Machine-learning estimates, not calculations

Task: estimate the ML-predicted HSE06 result for As_O with a neighbouring V_O with charge +1 in ZnO [P63mc] (wurtzite).
Answer: migration barrier 1.99 eV

Q: What does ML-estimated r2SCAN give for vacancy-mediated C_O (V_O partner) carrying total charge -2 in HfO2 [P21/c] (monoclinic)?
A: The activation energy for migration is 3.25 eV.

Task: estimate the ML-r2SCAN result for C interstitial carrying total charge +4 in In2O3 [Ia-3] (bixbyite).
Answer: migration barrier 1.71 eV

Task: estimate the ML-estimated r2SCAN result for the +2 state of the Ba interstitial in SrTiO3 [I4/mcm] (tetragonal).
Answer: kinetic barrier to long-range diffusion 1.55 eV

Task: estimate the surrogate HSE06 result for Au migration by the interstitial mechanism in ZnTe [F-43m] (zinc-blende, charge -1).
Answer: rate-limiting migration barrier 0.73 eV

Q: What does ML-predicted r2SCAN give for diffusing Zr interstitials in the +2 charge state in SiC (4H)?
A: The diffusion barrier is 2.34 eV.

Q: What does ML-predicted r2SCAN give for the -2 state of interstitial S atoms in GaAs (zinc-blende)?
A: The energy barrier for diffusion (excluding formation) is 1.05 eV.

Q: What does ML-r2SCAN give for the +3 state of interstitial B atoms in Y2O3 (bixbyite)?
A: The activation energy for migration is 2 eV.

Q: What does ML-r2SCAN give for I atom at an interstitial site with charge +1 in GeO2 (α-quartz)?
A: The migration barrier is 0.87 eV.

Task: estimate the ML-r2SCAN result for migration of interstitial antimony in GaP [F-43m] (zinc-blende, charge +3).
Answer: migration barrier 1.57 eV

Task: estimate the ML-predicted r2SCAN result for Pt(i) [0] in zinc-blende ZnS.
Answer: migration barrier 0.83 eV

Q: What does ML-predicted r2SCAN give for Bi in interstitial configuration in the +5 charge state in Hf0.5Zr0.5O2 in hafnia's polar orthorhombic form, with Hf and Zr in alternate (001) planes?
A: The migration barrier is 2.38 eV.

Q: What does surrogate HSE06 give for Nb(i)(+5) in monoclinic ZrO2?
A: The migration enthalpy is 2.18 eV.

Task: estimate the ML-estimated r2SCAN result for the Sr_Al–V_Al complex in the -4 charge state in AlAs [F-43m] (zinc-blende).
Answer: migration enthalpy 2.34 eV

Task: estimate the ML-r2SCAN result for the -2 state of Ag(Ge) diffusing via V(Ge) in Ge [Fd-3m] (diamond-cubic).
Answer: hopping barrier for long-range diffusion 1.17 eV

Q: What does ML-predicted r2SCAN give for chromium migration by the interstitial mechanism in ZnSe [F-43m] (zinc-blende, charge +1)?
A: The diffusion barrier is 0.5 eV.

Q: What does ML-HSE06 give for C(i) with charge -2 in ZrSiO4 (zircon-type)?
A: The migration barrier is 1.54 eV.

Q: What does estimated r2SCAN give for substitutional Cd on the Si sublattice diffusing with a Si vacancy [0] in silicon?
A: The migration enthalpy is 1.88 eV.

Task: estimate the estimated r2SCAN result for S_C bound to a nearest-neighbour C vacancy with charge -1 in C [Fd-3m] (diamond-cubic).
Answer: kinetic barrier to long-range diffusion 7.33 eV

Q: What does surrogate r2SCAN give for N_int in the -1 charge state in Ga2O3 (β-phase)?
A: The long-range migration barrier is 1.4 eV.

Task: estimate the ML-HSE06 result for interstitially diffusing Pd [+1] in WS2 (bulk 2H).
Answer: migration energy 0.75 eV

Q: What does ML-estimated r2SCAN give for Re_Be + V_Be complex, q = -1 in BeO (wurtzite)?
A: The kinetic barrier to long-range diffusion is 2.59 eV.

Q: What does estimated r2SCAN give for mobile interstitial Co, q = +2 in Sc2O3 (bixbyite)?
A: The migration barrier is 1.3 eV.

Task: estimate the ML-r2SCAN result for diffusing As interstitials carrying total charge +5 in rhombohedral LaAlO3.
Answer: migration barrier 2.59 eV

Q: What does ML-estimated HSE06 give for the 0 state of Pd(i) in La2O3 (hexagonal)?
A: The kinetic barrier to long-range diffusion is 0.69 eV.

Task: estimate the ML-r2SCAN result for interstitial zirconium diffusion in SnO [P4/nmm] (tetragonal, charge +4).
Answer: rate-limiting migration barrier 1.36 eV

Task: estimate the estimated r2SCAN result for Hf substituting Ni and migrating via a Ni vacancy in Ni (fcc).
Answer: migration barrier 1.36 eV

Q: What does ML-r2SCAN give for migration of interstitial Mg in Si3N4 [P63/m] (β-phase, charge 0)?
A: The energy barrier for diffusion (excluding formation) is 0.32 eV.

Q: What does ML-r2SCAN give for Te substituting N and migrating via a N vacancy in rock-salt ZrN?
A: The long-range migration barrier is 4.23 eV.

Q: What does ML-predicted r2SCAN give for P_Al with a neighbouring V_Al in fcc Al?
A: The rate-limiting migration barrier is 0.99 eV.

Task: estimate the ML-predicted r2SCAN result for K_Al bound to a nearest-neighbour Al vacancy, q = -5 in Al2O3 (θ-phase).
Answer: long-range migration barrier 2.84 eV

Q: What does surrogate HSE06 give for Pt(i) with charge +4 in YF3 [Pnma] (orthorhombic)?
A: The migration energy is 2.44 eV.